Calculated results with some random noise added

## α-Al2O3 in R-3c, Hf on Al's site next to a vacancy of O
approximate DFT-HSE06 results
pairing energy (isolated defects minus complex) for Hf_Al× + V_O× ⇌ (Hf_Al–V_O)×: 2.1 eV

## α-quartz SiO2 in P3221, Hf on Si's site next to interstitial Na
approximate DFT-HSE06 results
remark: the host may rearrange around Hf_Si–Na_i(-1); the host may rearrange around Na_i(-1)
pairing energy (isolated defects minus complex) for Hf_Si× + Naᵢ′ ⇌ (Hf_Si–Naᵢ)′: 0.95 eV

## aluminum nitride, Ti–O defect pair (Ti_Al–O_N)
approximate DFT-HSE06 results
pairing energy (isolated defects minus complex) for O_N• + Ti_Al• ⇌ (O_N–Ti_Al)••: -0.64 eV

## HfO2 in Pca21, N on O's site next to a vacancy of O
approximate DFT-HSE06 results
remark: a level of N_O–v_O may be missing
pairing energy (isolated defects minus complex) for N_O′ + V_O•• ⇌ (N_O–V_O)•: 1.01 eV

## gallium nitride, vacancy–Mg defect pair (V_Ga–Mg_Ga)
approximate DFT-HSE06 results
remark: Mg_Ga–v_Ga can rearrange into a lower defect
pairing energy (isolated defects minus complex) for Mg_Ga′ + V_Ga′′ ⇌ (Mg_Ga–V_Ga)′′′: -0.29 eV

## silicon, vanadium in an interstitial position complexed with substitutional Au
approximate DFT-HSE06 results
pairing energy (isolated defects minus complex) for Au_Si× + vanadiumᵢ•• ⇌ (Au_Si–vanadiumᵢ)••: 0.85 eV

## monoclinic gallium(III) oxide, H–Zn defect pair (Hᵢ–Zn_Ga)
approximate DFT-HSE06 results
pairing energy (isolated defects minus complex) for Zn_Ga′ + Hᵢ• ⇌ (Zn_Ga–Hᵢ)×: 0.83 eV

## zinc-blende Si₀.₅Ge₀.₅ in F4̄3m, #216, vacancy–P defect pair (V_Ge–P_Si), chemically ordered alloy
approximate DFT-HSE06 results
remark: P_Si–v_Ge(-1) can rearrange into a lower defect; P_Si(+1) can rearrange into a lower defect; v_Ge(-2) can rearrange into a lower defect
pairing energy (isolated defects minus complex) for P_Si• + V_Ge′′ ⇌ (P_Si–V_Ge)′: 1.81 eV